Surrogate-model predictions

{"compound": "hexagonal TiB2(0001)/orthorhombic AlInN2(100) [wurtzite (11-20)] junction", "method": "surrogate r2SCAN+rVV10", "remark": "this method failed a lab check: work of separation", "work of separation [J/m2]": 4.1}
{"compound": "cubic ZrRu(111)/cubic Pd(100) junction", "method": "surrogate r2SCAN+rVV10", "work of separation [J/m2]": 4.3}
{"compound": "tetragonal Hf2Ge(101)/tetragonal CoSn2(101) junction", "method": "surrogate r2SCAN+rVV10", "work of separation [J/m2]": 2.9}
{"compound": "tetragonal TiAl3(001)/orthorhombic GeSe(100) junction", "method": "surrogate r2SCAN+rVV10", "remark": "this method failed a lab check: work of separation", "work of separation [J/m2]": 1.6}
{"compound": "I41/amd NbBO4(110) on Cmce Bi2TeO6(110)", "method": "surrogate r2SCAN+rVV10", "work of separation [J/m2]": 1.3}
{"compound": "tetragonal Y2BiO2(103)/rhombohedral TlSbTe2(0001) junction", "method": "surrogate r2SCAN+rVV10", "remark": "this method failed a lab check: work of separation", "work of separation [J/m2]": 0.4}
{"compound": "tetragonal NbIr(101)/trigonal MgI2(0001) junction", "method": "surrogate r2SCAN+rVV10", "remark": "this method failed a lab check: work of separation", "work of separation [J/m2]": 0.4}
{"compound": "hexagonal MgB2(10-10)/cubic CsCl(110) junction", "method": "surrogate r2SCAN+rVV10", "remark": "this method failed a lab check: work of separation", "work of separation [J/m2]": 0.6}